## antimony (space group R-3m), dilute limit of Si doping
ML-r2SCAN+rVV10 results
heat of solution ΔH$_{sol}$ from the pure element: 0.69 eV

## RuAl(110) on ZnF2(110) (rutile structure)
ML-r2SCAN+rVV10 results
remark: this method failed a lab check
work of separation: 0.82 J m-2

## amorphous SiBPO$_x$ (Si:B:P = 50:32:18)
ML-r2SCAN+rVV10 results
remark: a learned potential made the glass
density (d): 2.17 g cm⁻³

## amorphous Sc62Hf28Si10 oxide
ML-r²SCAN results
remark: a learned potential made the glass
total dielectric constant (electronic + ionic): 18.0

## interface of β-AlIn$_x$Ga$_{1-x}$O$_3$ (x = 0.25) with β-Al$_{1.25}$In$_{0.5}$Ga$_{0.25}$O$_3$, coherently strained to (001)-oriented β-Ga$_2$O$_3$
an ML model of a dielectric-dependent hybrid with spin–orbit coupling results
remark: this method failed a lab check
valence band lineup (first layer measured from the second layer): -0.04 eV

## AgGa$_2$AsSe$_2$ (space group I-4m2), As antisite on the Se site (As$_{Se}$)
ML-DD-RSH-CAM results
remark: further charges may be stable
(-/0) thermodynamic transition level above the valence band edge: 0.93 eV

## a-ZrO$_2$ with a crystalline Rh$_3$Nb metal gate
ML-r²SCAN results
remark: a learned potential made the glass; this method failed a lab check
effective gate work function φ$_m$,eff: 4.34 eV

## double-layer Ni$_2$SbSe$_2$
ML-r2SCAN+rVV10 results
remark: this method failed a lab check
work of separation: 0.492 J m-2

## InY$_3$O$_6$ (space group R3), T = 300 K
ML-r2SCAN+U results
lattice thermal conductivity κ$_{pure}$ of isotopically pure material: 9.7 W/(m K)

## GdGaO$_3$(001) grown on AlP(110)
ML-r2SCAN+rVV10 results
remark: this method failed a lab check
work of separation: 2.08 J m-2

## Pt$_3$Au$_2$ (space group C2/m)
ML-r²SCAN results
estimated bandgap energy: 0.00 eV

## La$_3$ZrGa$_{12}$ (space group P4/mmm)
ML-r²SCAN results
bulk modulus K: 69 GPa

## YPo (space group Fm-3m)
ML-r²SCAN results
remark: without LO-TO splitting
top zone-centre optical mode: 139 cm⁻¹

## amorphous SiZrAlO$_x$ (Si:Zr:Al = 46:33:21)
ML-r2SCAN+rVV10 results
remark: a learned potential made the glass
density (d): 3.43 g cm⁻³

## interface of In$_{0.375}$Al$_{0.25}$Ga$_{0.375}$As$_{0.375}$Sb$_{0.625}$ with In$_{0.1875}$Al$_{0.75}$Ga$_{0.0625}$As$_{0.8125}$Sb$_{0.1875}$, coherently strained to (001)-oriented InP
ML-HSE06 with spin–orbit coupling results
remark: this method failed a lab check
valence band lineup (first layer measured from the second layer): 0.72 eV

## (100) Zn$_2$Sn$_2$SbN$_3$ surface (space group C2)
an ML model of the study of adsorption in HSE06+D4 (starting from r2SCAN+rVV10's structures) results
ΔE$_{ads}$(CO) at the HSE06-D4 level: -0.84 eV

## HfTe$_2$(0001) on a GaSb(110) substrate
ML-r2SCAN+rVV10 with HSE06 band edges results
remark: this method failed a lab check
Φ$_{Bn}$: 0.78 eV

## (001) Ni$_{11}$Si$_3$Se$_2$ surface (space group I4/mmm)
ML-r2SCAN+rVV10 results
surface energy γ: 0.21 J m-2

## ZnAu2(CN)4 (space group C2/c)
ML-r2SCAN+rVV10 results
shear modulus μ: 7.2 GPa

## LiY(CN$_2$)$_2$ (space group Pbcn)
ML-r²SCAN results
effective mass of holes: 1.66 mₑ

## AgCd2InS4 (space group I-42m), (110) surface, from the bulk band edges
ML-r2SCAN+rVV10 results
ionisation energy: 6.11 eV

## Y2AlN3 (space group Cmc21)
ML-HSEsol results
high-frequency dielectric constant ε$_∞$: 5.60

## β-Al0.25In0.5Ga1.25O3/β-Al0.5In0.5GaO3 on β-AlIn0.5Ga0.5O3(010)
an ML model of a dielectric-dependent hybrid with spin–orbit coupling results
remark: this method failed a lab check
valence band lineup (first layer measured from the second layer): -0.07 eV

## Ba4SbAsO (space group Imm2)
ML-HSE results
estimated bandgap energy: 1.44 eV

## IrSi deposited on GaAs(110)
ML-r²SCAN results
specific interfacial energy: 1.35 J m-2

## Li4Pu6Nb3Ag3Se6O14 (space group R3)
ML-HSE results
estimated bandgap energy: 1.50 eV

## amorphous ZnSnWGeO$_x$ (Zn:Sn:W:Ge = 52:35:9:4)
ML-r2SCAN+rVV10 results
remark: a learned potential made the glass
density (d): 6.23 g cm⁻³

## CuPb$_2$InS$_4$ (space group I-42m)
ML-r²SCAN results
conduction-band effective mass: 0.39 mₑ

## Na$_2$CoSn$_5$ (space group C2)
ML-r²SCAN results
shear modulus μ: 16.7 GPa

## R-3c AlF3(0001) on Pmc21 ScAlN2(100) [wurtzite (11-20)]
ML-r2SCAN+rVV10 with HSE06 band edges results
valence band lineup (film measured from the substrate): -5.45 eV

## Pt (space group Fm-3m), dilute Ga solute
ML-r²SCAN results
heat of solution ΔH$_{sol}$ from the pure element: -1.84 eV

## MgRh$_2$Si$_2$ (space group I4/mmm)
ML-r²SCAN results
heat of formation: -0.76 eV/atom